- GaFePa in Imma, No. 74: ML-DFT-r2SCAN average imaginary part of the interband relative permittivity (800–2500 nm) 48.3
- Ir3Ga4YCa2Sr in F-43m, No. 216: ML-DFT-r2SCAN average imaginary part of the interband relative permittivity (800–2500 nm) 30.3
- Ga4Au4Ca3 in Immm, No. 71: ML-DFT-r2SCAN average imaginary part of the interband relative permittivity (800–2500 nm) 39.1
- Ba3Ta2O5F2 in I4/mmm: ML-DFT-r2SCAN average imaginary part of the interband relative permittivity (800–2500 nm) 8.0
- Ag2Sb3F6 in P2, No. 3: ML-DFT-r2SCAN average imaginary part of the interband relative permittivity (800–2500 nm) 2.9
- La2Ge3RuGa4 in P-4m2, No. 115: ML-DFT-r2SCAN average imaginary part of the interband relative permittivity (800–2500 nm) 44.6
- Sc4Ta5Mn4Ga4Rh3 in P2/m: ML-DFT-r2SCAN average imaginary part of the interband relative permittivity (800–2500 nm) 39.4
- Fe16Zr6Si7 in Fm-3m, No. 225: ML-DFT-r2SCAN average imaginary part of the interband relative permittivity (800–2500 nm) 45.0
- Y4Rh2In in R-3m: ML-DFT-r2SCAN average imaginary part of the interband relative permittivity (800–2500 nm) 33.4
- NiBaC2 in Amm2, No. 38: ML-DFT-r2SCAN average imaginary part of the interband relative permittivity (800–2500 nm) 4.5
- Al4AuCu2 in P-4n2, No. 118: ML-DFT-r2SCAN average imaginary part of the interband relative permittivity (800–2500 nm) 29.7
- In6Ti5 in Immm, No. 71: ML-DFT-r2SCAN average imaginary part of the interband relative permittivity (800–2500 nm) 35.1
- Zr3ThSc4N8 in R-3m, No. 166: ML-DFT-r2SCAN average imaginary part of the interband relative permittivity (800–2500 nm) 6.0
- Ga2Os3Ge in P4/mmm, No. 123: ML-DFT-r2SCAN average imaginary part of the interband relative permittivity (800–2500 nm) 8.5
- Sn4Pd3IrSc2 in P-4m2, No. 115: ML-DFT-r2SCAN average imaginary part of the interband relative permittivity (800–2500 nm) 31.2
- VWTa in C2/m: ML-DFT-r2SCAN average imaginary part of the interband relative permittivity (800–2500 nm) 39.3
- Sc4Cu2AuAl in P4/mmm: ML-DFT-r2SCAN average imaginary part of the interband relative permittivity (800–2500 nm) 23.5
- IrFeAl4Li2Ba3 in I-4m2, No. 119: ML-DFT-r2SCAN average imaginary part of the interband relative permittivity (800–2500 nm) 26.9
- CoLa3O in Cmmm, No. 65: ML-r2SCAN+rVV10 average imaginary part of the interband relative permittivity (800–2500 nm) 35.4
- Sr3NiBa4 in Pmm2, No. 25: ML-DFT-r2SCAN average imaginary part of the interband relative permittivity (800–2500 nm) 27.5
- ZnAu5Mg4 in P4/mmm, No. 123: ML-DFT-r2SCAN average imaginary part of the interband relative permittivity (800–2500 nm) 32.1
- Ca2Mg4IrPt5 in P4/mmm: ML-DFT-r2SCAN average imaginary part of the interband relative permittivity (800–2500 nm) 44.0
- La6GeTe3In2 in C2/m, No. 12: ML-DFT-r2SCAN average imaginary part of the interband relative permittivity (800–2500 nm) 19.5
- Y3Pt7Al2 in R-3m: ML-DFT-r2SCAN average imaginary part of the interband relative permittivity (800–2500 nm) 44.3
- Fe4Mo5 in C2/m: ML-DFT-r2SCAN average imaginary part of the interband relative permittivity (800–2500 nm) 62.0
- AlMgHf4 in P4/mmm, No. 123: ML-DFT-r2SCAN average imaginary part of the interband relative permittivity (800–2500 nm) 32.3
- VNiSn3 in Pnma, No. 62: ML-DFT-r2SCAN average imaginary part of the interband relative permittivity (800–2500 nm) 43.3
- Ru2La3B2N3 in I4/mmm, No. 139: ML-DFT-r2SCAN average imaginary part of the interband relative permittivity (800–2500 nm) 14.8
- Ho3Sc21Cr24Si16Ag7Au in Pmmm, No. 47: ML-DFT-r2SCAN average imaginary part of the interband relative permittivity (800–2500 nm) 26.4
- Ca2Pd3GaSb4 in P-4m2: ML-DFT-r2SCAN average imaginary part of the interband relative permittivity (800–2500 nm) 24.6
- AuGa2Zn7Ti10 in P4/mmm, No. 123: ML-DFT-r2SCAN average imaginary part of the interband relative permittivity (800–2500 nm) 31.8
- RhRuCuCr in Pmmm, No. 47: ML-DFT-r2SCAN average imaginary part of the interband relative permittivity (800–2500 nm) 61.0